Surrogate-model predictions

Compound  Method  Remark  W$_{sep}$ [J m-2]
P6/mmm MgB2(0001) on P4/nmm AcOBr(001)  ML-estimated r²SCAN+rVV10  this method failed a lab check: work of separation  0.31